| Formula | Space group | Theory | Remark | Result |
|---|---|---|---|---|
| As₄S₃ (tetraarsenic trisulfide) | R-3m | ML-rev-vdW-DF2 | - | E_form -0.04 eV atom⁻¹ |
| BaHfS₃ (barium hafnium sulfide) | P4/mbm | ML-HSE | - | ε∞ 7.14 |
| LaCo₂AlO₅ | P-1 | ML-r²SCAN+U | - | shear modulus G 53 GPa |
| a-(Al₂O₃)₀.₄₆(GeO₂)₀.₅₄ | - | ML-r²SCAN+rVV10 | a learned potential made the glass | ρ 3.78 g/cm3 |